Machine-learning estimates, not calculations

formula	space group	system	functional	remark	result
4H-SiC	-	N_i defect directly beside Cl substituting for C	surrogate HSE06	shallow levels aren't counted	+2/+1 level relative to the VBM 1.99 eV
monoclinic ZrO2	P21/c	zinc at a zirconium site beside a Ge_Zr substitution	ML-estimated HSE06	shallow levels aren't counted	transition level above valence band (0/-2) 1.36 eV
hafnon, HfSiO4	-	W on Hf's site next to interstitial Si	ML-HSE06	shallow levels aren't counted	ε(+4/+2) referenced to the valence band edge 3.17 eV
Hf0.5Zr0.5O2 in hafnia's polar orthorhombic form, with Hf and Zr in alternate (001) planes	-	W_Hf substitutional defect immediately neighbouring Al occupying one Hf site	ML-predicted HSE06	shallow levels aren't counted	ε(-1/-2) referenced to the valence band edge 4.85 eV